Estimates, from a fitted model

Each compound, then its ML-estimated volume per atom [Å³/atom]
AsSeH2NF10: 13.09
Mn₀.₃Zn₀.₇B₂S₄: 17.09
Rb2Ga3Pd2I15: 40.7
SmMn₅: 16.05
SrCo₂P₄O₁₄: 11.86
Ho₀.₈Lu₀.₂Sb: 28.6
ScMgGa: 20.1
NaEu4(CN2)3: 16.18
BaScS₂Br: 26.2
ZrAu₃B₂: 14.01
CaKMg₂Au₂O₆F: 13.56
KSmBr₄: 34.7
Ba2MnCo2S6O: 21.8
MgH₈N₂F₄: 7.92
KSeN: 25.2
AgF₁₁NiZr₂: 14.71
MnAlPd₂ (Fm3̄m): 14.64
LiY0.1Lu0.9F4: 11.63
RbGa4: 23.7
ZnCo3B2: 9.41
Li₂MnSi: 14.84
Cu₃As₀.₉₄Sn₀.₀₆Se₄: 21.6
Cu6SiWS8: 18.62
Br₄C₂Hg₂S₃: 26.4